Output of a DFT surrogate.

Calculations on one gallium and one zinc atom with their lattice sites swapped in Ga5 Nb3 S10 Zn1 (I-4m2, No. 119) (charge: 0) with ML-DFT-r2SCAN yield an E_f (close antisite pair) of 0.46 eV.
Calculations on U and Rb on each other's sites in Rb3U3Ti10Cr2O32 (C2/c) (charge: 0) with ML-r2SCAN+U yield an E_f (close antisite pair) of 3.01 eV.
With ML-DFT-r2SCAN, we obtain for one silver and one gallium atom with their lattice sites swapped in Ag1 Ca1 Ga3 (Cmcm, No. 63) (charge: 0) an E_f (close antisite pair) of 0.19 eV.
Calculations on one antimony and one strontium atom with their lattice sites swapped in O12 Sb2 Sr7 (R32, No. 155) (charge: 0) with ML-DFT-r2SCAN yield an E_f (close antisite pair) of 3.25 eV.
Calculations on one magnesium and one tin atom with their lattice sites swapped in Mg1 P2 Sn1 (I-42d, No. 122) (charge: 0) with ML-DFT-r2SCAN yield an E_f (close antisite pair) of 1.18 eV.
Calculations on one copper and one titanium atom with their lattice sites swapped in Cu4 Ti2 Y1 (Pnnm, No. 58) (charge: 0) with ML-DFT-r2SCAN yield an E_f (close antisite pair) of 0.96 eV.
Calculations on one lutetium and one nickel atom with their lattice sites swapped in Ge3 Lu1 Ni2 (I4/mmm, No. 139) (charge: 0) with ML-DFT-r2SCAN yield an E_f (close antisite pair) of 3.28 eV.
Calculations on one sulfur and one indium atom with their lattice sites swapped in In3 S4 (Cmmm, No. 65) (charge: 0) with ML-DFT-r2SCAN yield an E_f (close antisite pair) of 2.43 eV.